Surrogate-model predictions

With ML-estimated r²SCAN+rVV10, we obtain for a film of ScAl3C3(0001) on silicon(111) a W_sep of 1.89 J/m².
With ML-estimated r²SCAN+rVV10, we obtain for a film of indium(101) on tantalum dioxide (101) a W_sep of 1.07 J/m².
With ML-estimated r²SCAN+rVV10, we obtain for a film of indium(101) on iron monoboride (210) a W_sep of 1.74 J/m².
Calculations on a film of Co2FeAl(110) on Ga2AsP(112) [zincblende (110)] with ML-estimated r²SCAN+rVV10 (remark: this method failed a lab check: work of separation) yield a W_sep of 2.34 J/m².